Learned estimates of DFT results for known or invented materials

C8H6N4OS in No. 2 was studied in ML-r²SCAN+rVV10, where its E_form equals 0.03 eV atom⁻¹. The dilute limit of Se doping in Mg in No. 213 was studied in ML-r2SCAN, where its enthalpy of dissolution of the solute from its elemental form equals -1.03 eV. Within ML-G0W0 with spin-orbit coupling, Be2PdCl6 in C2/m is found to have an estimated Eg of 4.08 eV. Within ML-r²SCAN+rVV10, Im-3m V(110) on F-43m SiC(110) (remark: this method failed a lab check) is found to have an ideal work of separation of 4.99 J/m2. A dilute Ca solute in Co in Fm-3m was studied in ML-r2SCAN, where its enthalpy of dissolution of the solute from its elemental form equals 2.80 eV. Within ML-r²SCAN+U, Cl6PbV in No. 2 is found to have a compression modulus of 14.9 GPa. Within ML-r2SCAN, Bi2Ca2O in No. 123 is found to have a modulus of elasticity in shear of 18.4 GPa. A neutral Si vacancy (Vac_Si) in PtSiV in No. 62 (silicon chemical potential at its upper limit) was studied in ML-r2SCAN, where its formation enthalpy equals 2.65 eV. hexagonal Re(0001)/cubic SrSe(100) was studied in ML-r²SCAN+rVV10 with HSE06 band edges (remark: this method failed a lab check), where its n-SBH equals 0.48 eV. ScSe on AlGaN2(0001) was studied in ML-r2SCAN, where its interfacial energy γ equals -0.31 J/m2. an amorphous Ta0.8Si0.2O2.4/Ga2AsP gate stack was studied in ML-r²SCAN with hybrid band edges (remark: a learned potential made the glass; this method failed a lab check), where its conduction band offset ΔEc (positive if lower in Ga2AsP) equals 0.83 eV. Within ML-G0W0 with spin-orbit coupling, AgBiP2O7 in P21/c is found to have an estimated Eg of 5.53 eV.